Machine-learning estimates for known or invented materials:

With ML-r2SCAN+rVV10 with HSE06 band edges, we obtain for Ca3VN3(001) deposited on TiS3(10-1) a valence-band offset (Ca3VN3 minus TiS3) of -0.2 eV.